* BaO-terminated BaTiO3(001)/Cu(001) interface: ML-r2SCAN+rVV10 (remark: this method failed a lab check) separation work 0.60 J/m²
* amorphous Ta58Bi35Zr7 oxide: ML-r2SCAN with HSE06's shift (remark: a learned potential made the glass; this method failed a lab check) predicted optical band gap (Tauc) 4.17 eV
* La5ScGa6Bi3Te13 (P3m1): ML-r2SCAN+rVV10 Drude plasma frequency 1.87 eV
* CaTiO3 (R3c), interstitial H (H_i): ML-r2SCAN with HSE06 band edges (remark: further charges may be stable) ε(0/+1) − Ev 3.98 eV
* β-Al1.25In0.5Ga0.25O3/β-(AlxGa1−x)2O3 (x = 0.375) heterostructure, coherently strained to (001)-oriented β-Al0.25In0.25Ga1.5O3: an ML model of a dielectric-dependent hybrid + spin-orbit coupling (remark: this method failed a lab check) Ev(β-Al1.25In0.5Ga0.25O3) - Ev(β-Al0.75Ga1.25O3) -0.10 eV
* RaCuO2 (Cmcm), neutral O-site vacancy (VO), O-rich: ML-r2SCAN energy of formation 2.65 eV
* amorphous Hf0.36Al0.29Ti0.18B0.17O1.77: ML-r2SCAN+rVV10 (remark: a learned potential made the glass) mass density 5.79 g/cc
* amorphous Sb11Se89: an ML model of a learned potential mass density 4.42 g/cc
* ZrCoC (P-62m), C diffusing interstitially, path: the easiest: ML-r2SCAN on a learned potential's paths migration barrier Em 1.39 eV
* (0001) Sr3GaN3 surface (P63/m): ML-r2SCAN ionization potential (IP) 3.66 eV
* Ba2ZnN2(001)/CuAlTe2(110) junction: ML-r2SCAN+rVV10 with HSE06 band edges Ev(Ba2ZnN2) - Ev(CuAlTe2) 0.87 eV
* stack with Nd oxide between amorphous SiO2 and amorphous HfO2 at a coverage of 3.6×10¹⁴ cations/cm²: ML-r2SCAN (remark: a learned potential made the glass; this method failed a lab check; the HfO2 is largely crystalline) Vt shift -0.574 V